Provenance: each value below was estimated by a machine-learned model emulating the named method, and none was calculated or measured. Some random noise has been added.

Our ML-estimated r²SCAN+rVV10 estimate of the interfacial work of separation for the Mg(0001)/MoB₂(101̄4) junction incorporating a sheet density of 2.6e14 H atoms per cm² (remark: this method has passed no lab check, and failed one on pairs that react) is about 2.36 J/m2.
In the case of As occupying one Si site at the interface between Ti₃Ir (relaxed from COD 1537950) and Si(110) (remark: an idealized interface), the dopant segregation energy (positive if the dopant prefers the semiconductor interior to every interface site) from ML-estimated r²SCAN is -1.1 eV.
Checked the ML-estimated r²SCAN interface segregation energy (lowest-energy interface site minus semiconductor bulk site) for an extra Cl atom between lattice sites at the plane of contact between WGe₂ and Si(001) (remark: an idealized interface) and got -3.1 eV.
Within ML-estimated r²SCAN, the bulk-to-interface segregation energy for Ga substituting for Si at the interface between a-Sc₀.₈Y₀.₂O₁.₅ and Si(001) (remark: an idealized interface; a learned potential made the glass) comes to 0.27 eV.
